Estimates, from a fitted model

Table. ML-estimated band gap energy [eV].
HfSe0.4S2.6 1.92
AlN0.8As0.2 3.56
Al2Se2.82S0.18 3.16
FeMo<sub>2</sub>O<sub>4</sub> 1.59
Br<sub>2</sub>Cs<sub>3</sub>I<sub>5</sub> 2.35
Ba9Hf3Si2Se19 1.93
CdKScTe<sub>3</sub> 1.43
Cu<sub>3</sub>As<sub>0.75</sub>Se<sub>0.25</sub>S<sub>4</sub> 1.22
EuGeHgS<sub>4</sub> 2.35
LaCuSeS<sub>0.5</sub>O<sub>0.5</sub> 2.53
Li<sub>0.06</sub>Zn<sub>0.94</sub>Ge<sub>1.1</sub>Ga<sub>0.9</sub>N<sub>3</sub> [P6<sub>3</sub>mc] 3.09
Sn<sub>0.9</sub>Ge<sub>0.1</sub>Se 0.84
AlGe<sub>2</sub>SbTe<sub>5</sub> 0.72
BaSrPd<sub>0.9</sub>Pt<sub>0.1</sub>O<sub>3</sub> 1.33
NdEuAgO3 [Pnma] 1.99
Mn<sub>2</sub>O<sub>18</sub>Pb<sub>3</sub>V<sub>4</sub> [C2/c] 1.79
AlCsS<sub>6</sub>Sn<sub>2</sub> 2.81
Ba0.38Ca1.62C2O6 6.67
Ba<sub>2</sub>As<sub>0.75</sub>Bi<sub>1.25</sub>Se<sub>5</sub> 1.05
Al<sub>4</sub>Nd<sub>2</sub>O<sub>12</sub>Sr<sub>3</sub> 5.82
Ca<sub>4</sub>Li<sub>2</sub>O<sub>21</sub>Si<sub>8</sub> 7.50
NaCe<sub>0.9</sub>La<sub>0.1</sub>Se<sub>2</sub> 2.18
PrNd2IO4 3.78
Ag<sub>2</sub>BiKS<sub>3</sub> 1.55